wurtzite-structured GaN(10−10)/RuAl(110) interface
functional: ML-r2SCAN+rVV10 with HSE06 band edges
n-type barrier height: 1.41 eV

TiAl(101) on LiYF4(101) (scheelite structure)
functional: ML-r2SCAN+rVV10 with HSE06 band edges
n-type barrier height: 3.34 eV

Ni(111) on Nb2O5(111) (B-type pentoxide structure)
functional: ML-r2SCAN+rVV10 with HSE06 band edges
n-type barrier height: 0.59 eV

orthorhombic perovskite-structured SrSnO3(001)/Ru(0001) interface
functional: ML-r2SCAN+rVV10 with HSE06 band edges
n-type barrier height: 0.33 eV

ilmenite-structured MgTiO3(10−14)/Ir(111) interface
functional: ML-r2SCAN+rVV10 with HSE06 band edges
n-type barrier height: 1.64 eV

TiO2(101) (rutile type)/Ru(0001) interface
functional: ML-r2SCAN+rVV10 with HSE06 band edges
n-type barrier height: 0.75 eV

rock salt-structured NaCl(110)/Pt(001) interface
functional: ML-r2SCAN+rVV10 with HSE06 band edges
n-type barrier height: 3.14 eV

Be(0001) on Zr-ended CaZrO3(010) (orthorhombic perovskite structure)
functional: ML-r2SCAN+rVV10 with HSE06 band edges
n-type barrier height: 2.20 eV

B-type pentoxide-structured Ta2O5(100)/Pb(111) interface
functional: ML-r2SCAN+rVV10 with HSE06 band edges
n-type barrier height: 0.40 eV

orthorhombic perovskite-structured YAlO3(010)/Ti(0001) interface
functional: ML-r2SCAN+rVV10 with HSE06 band edges
n-type barrier height: 3.14 eV

rutile-structured SnO2(100)/Pt(001) interface
functional: ML-r2SCAN+rVV10 with HSE06 band edges
n-type barrier height: 0.15 eV

Ti-terminated orthorhombic perovskite-structured CaTiO3(010)/Ga(010) interface
functional: ML-r2SCAN+rVV10 with HSE06 band edges
n-type barrier height: 0.35 eV